# Neural-network predictions for known or invented materials (not first-principles results)

At the ML-DFT (r2SCAN) level, tetragonal TiTa₂Mn(113) (space group P4/mmm, tetragonal) shows a surface energy per unit area of 2.7 J m⁻².
According to ML-HSE06 + SOC, GaAs0.6875P0.3125/GaP0.5Sb0.5 on InP(001) (remark: this method failed a lab check) has a conduction band lineup (GaP₀.₅Sb₀.₅ measured from GaAs₀.₆₈₇₅P₀.₃₁₂₅) of 0.4 eV.
According to ML-DFT (PBEsol), the V_{Pt}⁰ defect in rhombohedral Mg₂₄Pt₁₆Zn₉ (space group R3m, rhombohedral) (Pt-rich growth conditions) has a defect formation energy of 0.3 eV.
At the ML-r2SCAN with HSE06 band edges level, the At_{O} defect in orthorhombic lanthanum aluminium oxide (space group Cmcm, orthorhombic) (growth conditions giving the lowest defect formation energy) (remark: further charges may be stable) shows an energy of defect formation with the Fermi level at the gap centre of 2.3 eV.
At the ML-r2SCAN+rVV10 level, monoclinic corrosive sublimate (space group P2₁/c, monoclinic) shows a modulus of rigidity of 8 GPa.
According to ML-r2SCAN+rVV10 with HSE06 band edges, the LaCuO₂(01-12)/ScPdSb(110) heterointerface has a valence band lineup (LaCuO₂ measured from ScPdSb) of -2.8 eV.
According to ML-DFT (r2SCAN), tetragonal LiAlSiS₄ (space group I-4, tetragonal) has an effective mass of electrons of 0.7 m_e.
According to ML-DFT (r2SCAN), Co₃Be on amorphous HfO₂ (remark: a learned potential made the glass) has a work of adhesion Wad for rigid separation of 2.6 J m⁻².
At the ML-DFT (r2SCAN) level, orthorhombic Ti₁₂PtSn₃ (space group Pmmm, orthorhombic) shows an estimated bandgap of 0.0 eV.
At the ML-r2SCAN+rVV10 level, glassy In₀.₆₄Ga₀.₃₆ (ρ = 2.474 g/cm³) (remark: a learned potential made the glass) shows an elastic modulus (E) of 62 GPa.
At the ML-r2SCAN+rVV10 with HSE06 band edges level, a Pd₂Si(0001) contact to B(10-11) (remark: this method failed a lab check) shows a Schottky barrier height for electrons of 1.7 eV.
According to ML-DFT (r2SCAN), BiScIrO6 (space group P-31c) has a Tr(κL)/3 of the isotopically pure material at room temperature (BTE, r2SCAN functional) of 2.4 W/m·K.
According to ML-r2SCAN+rVV10, Sc5Ni4P6 (space group Immm) has a bulk modulus B0 of 143 GPa.
According to ML-hybrid DFT (HSE06), monoclinic CaP₂O₄(100) (space group C2/m, monoclinic) (from the bulk band edges) has an ionization energy of 6.6 eV.
At the ML-DFT (r2SCAN) level, the (01-18) surface of Ni4Pd (space group R-3m) shows a surface energy per unit area of 2.0 J m⁻².
At the ML-r2SCAN+U+rVV10 and HSE06 level, MnH2Cl4 (space group C2/m) shows a static dielectric constant of 6.0.
According to ML-DFT (r2SCAN), orthorhombic ZnInAsSe(010) (space group Pca2₁, orthorhombic) has a surface energy per unit area of 0.3 J m⁻².
At the ML-DFT (r2SCAN) level, trigonal AgAs(PO₄)₂ (space group P-3, trigonal) shows an effective mass of electrons of 0.8 m_e.
At the ML-DFT (r2SCAN) level, orthorhombic Sc₄Mg₃Ag₃ (space group Amm2, orthorhombic) shows an estimated bandgap of 0.0 eV.
According to ML-r2SCAN with HSE06 band edges, an YPt₂ contact to Si(110), with interfacial Al (remark: this method failed a lab check) has a Schottky barrier height for electrons of 0.6 eV.
At the ML-r2SCAN+rVV10 level, tetragonal Sn₃Pb₃Bi₄(103) (space group I4/mmm, tetragonal) shows a surface energy per unit area of 0.5 J m⁻².
According to ML-DFT (r2SCAN), BaCuAsS3 (space group F-43m) has an ε_inf of 6.6.
At the ML-r2SCAN+rVV10 with HSE06 band edges level, P31c Ge3N4(10-10) on F-43m AlAs(110) shows a valence band lineup (Ge₃N₄ measured from AlAs) of -0.9 eV.
At the ML-DFT (r2SCAN) level, a Pd₂As contact to diamond(110) shows an interface energy per unit area of 4.5 J m⁻².